Approximate values from a learned model for possibly hypothetical materials (not calculations):

| compound | theory | remark | Young's modulus of elasticity [GPa] |
|---|---|---|---|
| amorphous Cu54Sr46 | ML-r²SCAN | a learned potential made the glass; the modulus is about 15% above a fully relaxed glass's | 27 |
| amorphous Sb28Ge12Sn60 | ML-r²SCAN+rVV10 | a learned potential made the glass | 43 |